Surrogate-model predictions

Q: What does surrogate HSE06 give for the interstitial Sr atom carrying total charge +2 in GaN (space group P63mc) (wurtzite)?
A: The hopping barrier for long-range diffusion is 1.12 eV.

Task: estimate the ML-predicted HSE06 result for C substituting for O paired with Sn in place of one Al atom in α-Al2O3 (remark: shallow levels aren't counted).
Answer: distance of the +4/+3 level below the conduction band 6.78 eV